Surrogate-model predictions

At the ML-r2SCAN+rVV10 level, Fm-3m Co(111) on I4/mmm MoSi2(110) shows a work of separation (WoS) of 4.23 J/m^2.